# ML estimates for real and hypothetical materials (not simulated directly)

With ML-r2SCAN+rVV10, we obtain for BaCaAl28Zn3P34 (Cmc21) a Poisson coefficient of 0.279.

With ML-r2SCAN, we obtain for Y2Ti3Ge (Pmm2) a Poisson coefficient of 0.267.

With ML-r2SCAN, we obtain for Chevrel phase CeMo6S8 a Poisson coefficient of 0.272.

Calculations on Zn3ZrSi4 (I4/mmm) with ML-r2SCAN yield a Poisson coefficient of 0.303.

Calculations on NiAl2GeO6 (Pna21) with ML-r2SCAN+U yield a Poisson coefficient of 0.273.

Calculations on Ga2InZn (Amm2) with ML-r2SCAN yield a Poisson coefficient of 0.384.

Calculations on V3Ir2Pt (P4/mmm) with ML-r2SCAN yield a Poisson coefficient of 0.282.

With ML-r2SCAN+rVV10, we obtain for ordered Sn0.25Ge0.75Se (R3m) a Poisson coefficient of 0.236.